Estimates, from a fitted model

compound | ML-estimated Young's modulus [GPa]
Co5Ge8 | 185
Hf3GeC2 | 304
Yb13Pb6 | 52
Mn0.68Co0.32NiGe | 163
MoSi1.87B0.1 | 395
ClTe4 [F-43m, cubic] | 28.4
Mn3Se7Cl2O16 | 49.6
Tl2GeSe3 | 22.5